Surrogate-model predictions

## CuAlO2(01-12) [R-3m] with a BaTiO3(110) [P4mm] overlayer
ML-r2SCAN+rVV10 results
separation work: 0.89 J/m2